Machine-learning estimates, not calculations

| Crystal | Symmetry | System | Method | Result |
|---|---|---|---|---|
| rutile TiO2 | P42/mnm | Be on Ti's site next to Be on Ti's site | ML-predicted HSE | binding energy (positive if they attract) (Be_Ti(-2) + Be_Ti(-2) → Be_Ti–Be_Ti(-4)) -0.11 eV |
| diamond cubic silicon | - | Pd_{Si}–Cᵢ center | ML-estimated HSE | binding energy (positive if they attract) (Fermi level at the valence band's top) 1.04 eV |
| α-quartz silicon dioxide | P3₂21, No. 154 | Al_{Si}–Cd_{Si} center | ML-predicted HSE | binding energy (positive if they attract) (between neutral defects) 1.25 eV |
| baddeleyite-type hafnia | - | Lu_{Hf}–N_{O} center | ML-estimated HSE | binding energy (positive if they attract) (Lu_Hf(-1) + N_O(+4) → Lu_Hf–N_O(+3)) 1.2 eV |
| bromellite (beryllia) | - | Re_{Be}–S_{O} center | ML-HSE | binding energy (positive if they attract) (Re_Be(0) + S_O(0) → Re_Be–S_O(0)) 0.94 eV |
| zincblende zinc telluride | - | Ga_{Zn}–P_{Te} center | ML-predicted HSE | binding energy (positive if they attract) (Ga_Zn(+1) + P_Te(-1) → Ga_Zn–P_Te(0)) 0.64 eV |
| β-gallium(III) oxide | - | In_{Ga}–Zn_{Ga} center | ML-HSE | binding energy (positive if they attract) (In_Ga(0) + Zn_Ga(0) → In_Ga–Zn_Ga(0)) 0.03 eV |
| monoclinic zirconium dioxide | P2₁/c, No. 14 | V_{Zr}–Fᵢ center | ML-estimated HSE | binding energy (positive if they attract) (Fermi level at the conduction band's bottom) 0.09 eV |
| germanium-I | - | Y_{Ge}–Geᵢ center | ML-HSE | binding energy (positive if they attract) (Y_Ge(-1) + Ge_i(+2) → Y_Ge–Ge_i(+1)) 1.2 eV |
| c-indium(III) oxide | - | Li_{In}–Cuᵢ center | estimated HSE | binding energy (positive if they attract) (between neutral defects) 4.82 eV |
| A-lanthana | - | C_{O}–Sn_{La} center | ML-estimated HSE | binding energy (positive if they attract) (C_O(0) + Sn_La(+1) → C_O–Sn_La(+1)) 1.64 eV |
| ordered Hf₀.₅Zr₀.₅O₂ | Pc, No. 7 | Te_{O}–W_{Hf} center, ordered alloy phase | estimated HSE | binding energy (positive if they attract) (Te_O(+6) + W_Hf(+2) → Te_O–W_Hf(+8)) -1.14 eV |